Estimated by a model fitted to DFT

## orthorhombic YGe(010)/cubic chromium(110) interface
estimated r2SCAN+rVV10 results
work of separation W_sep: 3.13 J/m²